A fitted model's guesses for real and hypothetical materials (not simulated directly).

crystal, symmetry, system, functional, remark, result
MgGa2SnP4(101) surface, I-42m, from the bulk band edges, ML-r2SCAN+rVV10, -, ionization potential 5.23 eV
K2MoF6, P-1, -, ML-HSE, -, predicted band gap 2.42 eV
amorphous La50Al33Ge17 oxide, -, -, ML-r2SCAN with HSE06's shift, a learned potential made the glass; this method failed a lab check, predicted Tauc gap 5.51 eV
Rb3Sc2PuS6, C2/m, Mg on Rb's site, ML-HSE, further charges may be stable, transition level above valence band (+1/0) 2.08 eV